Task: estimate the ML-r2SCAN+U result for FeNiYCaO6 in Pc, No. 7 (remark: without LO-TO splitting).
Answer: highest-frequency Γ mode without LO–TO splitting 612 cm-1

Q: What does ML-DFT-r2SCAN give for Au2ZrAsP in Pmmn, No. 59 (remark: without LO-TO splitting)?
A: The highest-frequency Γ mode without LO–TO splitting is 319 cm-1.

Task: estimate the ML-r2SCAN+rVV10 result for Tl2GeS4 in I4/m, No. 87 (remark: without LO-TO splitting).
Answer: highest-frequency Γ mode without LO–TO splitting 421 cm-1

Q: What does ML-DFT-r2SCAN give for Mn2HfSe4 in Cm (remark: without LO-TO splitting)?
A: The highest-frequency Γ mode without LO–TO splitting is 240 cm-1.